Calculated results with some random noise added

alpha-quartz SiO2 in P3221, As on Si's site next to a vacancy of O | approximate HSE06 (remark: the host may rearrange around As_Si–v_O(+2); As_Si–v_O(+2) may not be converged; the host may rearrange around As_Si–v_O(+1)) | transition level above valence band (+2/+1): 0.32 eV
zinc-blende InP in F-43m, O on P's site next to interstitial H | approximate HSE06 (remark: O_P–H_i(0) has rearranged away from the named sites) | transition level above valence band (+2/0): 0.43 eV
c-Si, complex of a substitutional In dopant and a substitutional Ga dopant (In(Si)–Ga(Si)) | approximate HSE06 | transition level above valence band (0/-1): 0.43 eV
cubic Y2O3 in Ia-3, Ge on Y's site next to a vacancy of Y | approximate HSE06 (remark: the host may rearrange around Ge_Y–v_Y(+1)) | transition level above valence band (+1/-2): 1.75 eV
rutile SnO2 in P4_2/mnm, No. 136, complex of a Zn dopant on a Sn site and an Al dopant on a Sn site (Zn(Sn)–Al(Sn)) | approximate HSE06 (remark: the host may rearrange around Al_Sn–Zn_Sn(-1)) | transition level above valence band (-1/-2): 2.26 eV
alpha-GaN, complex of a C dopant on a N site and an Al dopant on a Ga site (C(N)–Al(Ga)) | approximate HSE06 | transition level above valence band (+3/0): -0.32 eV
monoclinic ordered Hf0.5Zr0.5O2 in Pc, No. 7, complex of a Ta dopant on a Hf site and a La dopant on a Hf site (Ta(Hf)–La(Hf)), compositionally ordered alloy | approximate HSE06 | transition level above valence band (-1/-2): 5.29 eV
monoclinic HfO2 in P2_1/c, No. 14, complex of a W dopant on a Hf site and a Si dopant on a Hf site (W(Hf)–Si(Hf)) | approximate HSE06 (remark: some electrons of Si_Hf–W_Hf(-3) may be the host's own) | transition level above valence band (-2/-3): 5.95 eV
alpha-quartz GeO2, complex of H in an interstitial position and a P dopant on a Ge site (H(i)–P(Ge)) | approximate HSE06 (remark: the host may rearrange around P_Ge–H_i(0)) | transition level above valence band (+2/0): 4.22 eV